Estimated by a model fitted to DFT

Within surrogate HSE, the Cl_i–Cl_S pair in cubic zinc(II) sulfide is found to have an E_bind for Cl_S (q = +1) + Cl_i (q = +1) -> (Cl_S–Cl_i) (q = +2) (positive = bound) of -0.15 eV. Within ML-HSE, Al on Zr's site next to a vacancy of Zr in monoclinic ZrO2 [P21/c] is found to have an E_bind for Al_Zr (q = -1) + V_Zr (q = -4) -> (Al_Zr–V_Zr) (q = -5) (positive = bound) of 0.08 eV.